Properties predicted by machine learning.

Calculations on Ti2Al3V24Zn3 (P-31m) with ML-DFT-r2SCAN yield a bulk modulus of 137 GPa.
With ML-DFT-r2SCAN, we obtain for tetragonal TaBe12 (#139) a bulk modulus of 143 GPa.
Calculations on cubic Zr6PdGe (#200) with ML-DFT-r2SCAN yield a bulk modulus of 116 GPa.
Calculations on tetragonal Sr5ZnGaSn (#140) with ML-DFT-r2SCAN yield a bulk modulus of 25.5 GPa.